Surrogate-model predictions

Within ML-predicted r²SCAN, Cr migration by the interstitial mechanism in SiC [F-43m] (3C, charge 0) is found to have a migration barrier of 3.21 eV.